{"formula": "Mg2Pd3Pt", "sg": "No. 65", "xc": "ML-r2SCAN", "formation energy [eV per atom]": -0.62}
{"formula": "Pd4Br3", "sg": "No. 166", "xc": "ML-r2SCAN", "formation energy [eV per atom]": -0.19}
{"formula": "CsKWF6", "sg": "P-31c", "xc": "ML-r²SCAN+U", "formation energy [eV per atom]": -2.95}
{"formula": "BaAuPtMn", "sg": "R3m", "xc": "ML-r²SCAN+rVV10", "formation energy [eV per atom]": -0.62}